monoclinic Pa₂MnPbO₈ in #6 / ML-r²SCAN / electron effective mass 1.71 m_e
amorphous SiO₂ with an AlCr overlayer / ML-r²SCAN (remark: a learned potential made the glass) / unrelaxed work of separation 0.69 J/m²
hexagonal Co₃Ga₄Zn₃Zr₆ in #187 / ML-r²SCAN / mean linear thermal expansion at 300 K 10.4 ppm/K
Sc7Co2Cu21Si5W14 in P1, (001) surface / ML-r²SCAN / surface energy 2.08 J/m2
(20-21) hexagonal Co₂Mn₃Tm₃ surface in #194 / ML-r²SCAN / work function 3.31 eV
BaF₂(110)/CuZn(110) interface / ML-r2SCAN+rVV10 with HSE06 band edges / electron barrier 3.69 eV
tetragonal Ca₄Cs₂SiAs₂ in #139, Si–Ca antisite pair, charge: 0 / ML-r²SCAN / energy to exchange two nearby atoms 3.32 eV
rhombohedral YCsS₂ in #166, at T = 300 K / ML-r2SCAN+rVV10 / isotopically pure lattice thermal conductivity 4.2 W/(m K)
triclinic Be₂₀CuBPt₂S₂₂ in #2 / ML-HSE / estimated band gap 1.33 eV
AgNbO₃/Ba₀.₅Ca₀.₅SnO₃ heterostructure, strained to BaTi₀.₂₅Ge₀.₇₅O₃ (001) / an ML model of a dielectric-dependent hybrid + spin-orbit coupling (remark: this method failed a lab check) / hole barrier from the first layer into the second 1.46 eV
Ru in P63/mmc, dilute Ga solute / ML-r²SCAN / heat of solution from its element -0.06 eV
orthorhombic BeMgO₂ in #31 / ML-HSE / electronic permittivity 2.85